Estimated by a model fitted to DFT

[ML-predicted HSE] HfO2 in Pca21, N on O's site next to Si on O's site (remark: shallow levels aren't counted): trap depth Ec − Et (5+/3+) = 3.61 eV
[ML-estimated HSE] diamond-cubic germanium in No. 227, As–Na complex (As_Ge–Na_i) (remark: shallow levels aren't counted): trap depth Ec − Et (2+/0) = 0.21 eV
[ML-estimated HSE] m-zirconium dioxide, Cl–Cu complex (Cl_O–Cu_i) (remark: shallow levels aren't counted): trap depth Ec − Et (2+/0) = 0.87 eV
[ML-estimated HSE] alpha-stannous oxide, P–vacancy complex (P_O–V_O) (remark: shallow levels aren't counted): trap depth Ec − Et (+/−) = 0.09 eV
[estimated HSE] cubic yttria, Cl–In complex (Cl_O–In_Y) (remark: shallow levels aren't counted): trap depth Ec − Et (−/2−) = 0.08 eV
[ML-HSE] rhombohedral LaAlO3 in R-3c, Nb on La's site next to interstitial H (remark: shallow levels aren't counted): trap depth Ec − Et (2+/+) = 1.84 eV
[ML-estimated HSE] alpha-aluminum oxide in No. 167, K–P complex (K_Al–P_O) (remark: shallow levels aren't counted): trap depth Ec − Et (2−/3−) = 3.18 eV
[surrogate HSE] zinc blende gallium(III) arsenide in No. 216, Ga–Na complex (Ga_As–Na_i) (remark: shallow levels aren't counted): trap depth Ec − Et (0/−) = 0.95 eV
[estimated HSE] 4H-silicon carbide in No. 186, Sc–Te complex (Sc_Si–Te_C) (remark: shallow levels aren't counted): trap depth Ec − Et (2+/+) = 3.09 eV
[ML-estimated HSE] HZO in No. 7, Ti–Y complex (Ti_Zr–Y_Zr), ordered alloy phase (remark: shallow levels aren't counted): trap depth Ec − Et (+/0) = 4.99 eV
[surrogate HSE] quartz (silicon dioxide) in No. 154, Re–Li complex (Re_Si–Li_i) (remark: shallow levels aren't counted): trap depth Ec − Et (0/−) = 0.66 eV
[ML-predicted HSE] β-silicon nitride in No. 176, B–C complex (B_Si–C_Si) (remark: shallow levels aren't counted): trap depth Ec − Et (+/0) = 5.36 eV